| Compound | Symmetry | Method | Electronic contribution to the dielectric constant |
|---|---|---|---|
| magnesium orthovanadate | R3̄m | ML-HSE06 | 3.49 |